Neural-network predictions

With ML-r2SCAN, we obtain for a film of crystalline Hf₃YN₄ on a-HfO₂, interfacial oxygen 7 nm⁻² (remark: a learned potential made the glass; this method failed a lab check) an effective work function of 4.17 eV.
With ML-r²SCAN+rVV10, we obtain for C12H16Br2Cu2Lu2O7S2 (C2) a hole mass of 8.5 m_e.
Calculations on non-crystalline (Al₂O₃)₀.₃₈₉(HfO₂)₀.₄₁₇(SiO₂)₀.₁₂₅(ZnO)₀.₀₆₉ with ML-r2SCAN (remark: a learned potential made the glass) yield a static dielectric constant of 11.3.
Calculations on a Li contact on GaN (10-10) with ML-r2SCAN yield an interface energy of -0.12 J/m².